These calculated values have been blurred a little, so none is exact.

Note on S migration by the interstitial mechanism in SnO (P4/nmm, tetragonal, charge 0): 2D migration barrier in the (0 0 1) plane with approximate DFT-HSE06 is about 0.71 eV.
Method: approximate r2SCAN with HSE06 band edges; property: hole injection barrier; structure: a Pd5B2/InAlP2(001) stack (remark: this method failed its lab check); value: 1.1 eV.
In the approximate DFT-r2SCAN description of Be on Al's site next to interstitial H in zinc-blende AlAs (F-43m), the binding energy for Be(Al)⁻ + H(i)⁺ ⇌ (Be(Al)–H(i))⁰ (positive = bound) is 0.82 eV.
Turning to a Ru/GaN(000-1) stack (remark: this method failed its lab check), the approximate r2SCAN with HSE06 band edges electron injection barrier amounts to 0.68 eV.
Our approximate DFT-r2SCAN estimate of the valence-band offset (Ge minus Si) for the interface between Ge and the Si(110) substrate is 1.0 eV.
Approximate DFT-r2SCAN | F as an interstitial at the interface of In0.5Al0.5As on InP(001) (1.43×10¹⁴ per cm²) | dopant energy at the interface relative to that in bulk InP | about -0.65 eV
The approximate DFT-HSE06 prediction for the binding energy for neutral defects (positive = bound) of Be on Si's site next to O on C's site in 4H-SiC (P63mc) is about 6.80 eV.
Going by approximate r2SCAN+rVV10 with HSE06 band edges, the valence-band offset (BaPdS2 minus HfO2) for cubic HfO2(111) with an orthorhombic BaPdS2(110) overlayer should be about 2.7 eV.
In approximate DFT-r2SCAN, the 2D migration barrier in the (0 0 1) plane associated with diffusion of O-site C via O vacancies in rhombohedral LiTaO3 (q=0) (remark: The lowest form's or the saddle's largest moves, in the smaller cell and then in HSE06, add up to over 0.8 Å, so HSE06's value is less sure) is 1.90 eV.
Density functional theory with approximate r2SCAN+rVV10 puts the W_ad (unrelaxed) for monolayer MoTe2 on TaC(100) at about 0.63 J m⁻².
